Approximate values: calculated results with some random noise added.

What does approximate hybrid DFT (HSE06) give for the migration barrier (within the (0 0 1) plane) of arsenic diffusing interstitially in hexagonal La2O3 (P-3m1, no. 164, triply positive) (remark: The lowest form's or the saddle's largest moves, in the smaller cell and then in HSE06, add up to over 0.8 Å, so HSE06's value is less sure)? about 1.85 eV.
Approximate DFT (r2SCAN) puts the migration barrier (in all three dimensions) for zirconium diffusing interstitially in rock-salt MgO (Fm-3m, no. 225, doubly positive, unpaired electrons: 2) (remark: In r2SCAN a form with the displaced host atom further from the guest, or the host further rearranged, lies up to 0.6 eV below the lowest compact form; If the spin changes on the way, to 0 unpaired electrons, the barrier in r2SCAN could be as low as 0.55 eV; If the spin changes on the way, to 0 unpaired electrons, the barrier in HSE06 could be as low as 0.45 eV) at 1.60 eV.
At the approximate hybrid DFT (HSE06) level, the migration barrier (within the (0 0 1) plane) for boron diffusing interstitially in bulk 2H-WSe2 (P6_3/mmc, no. 194, singly negative) is 1.55 eV.
Result for Zn migration by the interstitial mechanism in AlAs (F-43m, zinc-blende, charge 0), approximate DFT (r2SCAN) level, migration barrier (in all three dimensions): 1.12 eV.
The value we adopt for the approximate hybrid DFT (HSE06) migration barrier (in all three dimensions) of lanthanum diffusing interstitially in bixbyite Y2O3 (Ia-3, no. 206, triply positive) is about 1.97 eV.
Note that the approximate DFT (r2SCAN) migration barrier (along [0 1 0]) for zinc diffusing interstitially in β-Ga2O3 (C2/m, no. 12, doubly positive) is 0.83 eV.
The table lists the approximate hybrid DFT (HSE06) migration barrier (in all three dimensions) for tantalum diffusing interstitially in bixbyite Sc2O3 (Ia-3, no. 206, doubly positive, unpaired electrons: 3) (remark: If the spin changes on the way, to 1 unpaired electrons, the barrier in r2SCAN could be as low as 2.02 eV; If the spin changes on the way, to 1 unpaired electrons, the barrier in HSE06 could be as low as 2.12 eV) as about 2.32 eV.
Density functional theory with approximate DFT (r2SCAN) puts the migration barrier (in all three dimensions) for migration of the Ag_Co–V_Co pair in fluorite-type CoSi2 (Fm-3m, no. 225) at about 2.6 eV.
The predicted migration barrier (in all three dimensions) for hafnium diffusing interstitially in rhombohedral AlLaO3 (R-3c, no. 167, net charge +4) (remark: In r2SCAN a form with the displaced host atom further from the guest, or the host further rearranged, lies up to 0.5 eV below the lowest compact form), using approximate hybrid DFT (HSE06), is about 3.67 eV.
Approximate DFT (r2SCAN) | zinc diffusing interstitially in ordered ferroelectric ZrHfO4 (Pc, no. 7, doubly positive) | migration barrier (along [1 0 0]) | 1.9 eV
Here the migration barrier (along [0 0 1]) for C migration by the interstitial mechanism in HfSiO4 (I41/amd, zircon-type, charge +4) is given by approximate DFT (r2SCAN) as 2.3 eV.
In this work, the migration barrier (along [0 0 1]) for copper diffusing interstitially in zircon-type ZrSiO4 (I4_1/amd, no. 141, singly positive) at the approximate DFT (r2SCAN) level is about 0.02 eV.
The approximate DFT (r2SCAN) data give the migration barrier (along [0 1 0]) for zirconium diffusing interstitially in θ-Al2O3 (C2/m, no. 12, net charge +4) (remark: r2SCAN's barrier changed by +0.51 eV from the smaller supercell to the larger, so it may not be converged in the cell's size; In r2SCAN a form with the displaced host atom further from the guest, or the host further rearranged, lies up to 0.3 eV below the lowest compact form) as 1.77 eV.
For ruthenium diffusing interstitially in 3C-SiC (F-43m, no. 216, doubly positive), the approximate DFT (r2SCAN) migration barrier (in all three dimensions) is about 2.74 eV.
Within approximate hybrid DFT (HSE06), the migration barrier (along [0 0 1]) for chromium diffusing interstitially in β-Si3N4 (P6_3/m, no. 176, doubly positive, unpaired electrons: 4) comes to 0.2 eV.
Going by approximate DFT (r2SCAN), the migration barrier (along [0 0 1]) for iron diffusing interstitially in zircon-type ZrSiO4 (I4_1/amd, no. 141, triply positive, unpaired electrons: 5) should be about 0.31 eV.
With approximate hybrid DFT (HSE06), the migration barrier (within the (0 0 1) plane) for migration of the F_O–V_O pair in wurtzite BeO (P6_3mc, no. 186, singly positive) (remark: At the highest saddle the closed shell isn't the lowest electronic state) is 4.75 eV.
